Estimates, from a fitted model

# ML-estimated E_g [eV]; ML-estimated formation enthalpy [eV per atom]
Ni0.25Mn0.75O 3.22 -1.82
Al0.1Ga0.9P 2.28 -0.54
Cs3Sc2V3O12 3.14 -2.85
YBiSeO2 (Cmc2_1, No. 36) 1.20 -2.21
ZnCr2O6 1.34 -1.79
Be0.1Hg0.9SO4 4.13 -1.28
NaTa3Bi4O12 3.41 -2.18
NaCa0.85Sr0.15AsO4 5.15 -2.40
K2CdGe3Se8 (P2_12_12_1, No. 19) 2.26 -0.69
K0.6Rb0.4Ta3Bi4O12 3.28 -2.19
SrHf0.59Ti0.41O3 3.59 -3.59
Al5.95Ga1.05Sb3P4 1.62 -0.49
Ge4S4Ru 1.43 -0.44
GeBiSe3 0.66 -0.34
TeSbH 0.96 0.04
K3Nd2.88La0.12P4S16 3.08 -1.31
Zn2P0.25Ta0.75N3 2.88 -0.66
TeO 2.18 -0.81
ZnS2O7 (P-1) 6.82 -1.56
RbP4Ag11Se16 1.84 -0.24
Bi1.84Sb0.16O3 (P2_1/c, No. 14) 2.87 -1.24
Sc0.28Al0.72N 4.94 -1.71
Sr2TbSbO6 4.02 -3.02
Sb1.9As0.1Te2Se 0.37 -0.15